Crystal, Symmetry, Method, Gap slope with pressure [meV/GPa]
SrMn2SnO6, R3, ML-r²SCAN+U, -37
caesium cobaltinitrite, Fm-3, ML-r²SCAN+U, -48
K8Mn3PtF24, P6_3mc, ML-r²SCAN+U, 4
LiBe4BN4, Pccn, ML-r²SCAN, 1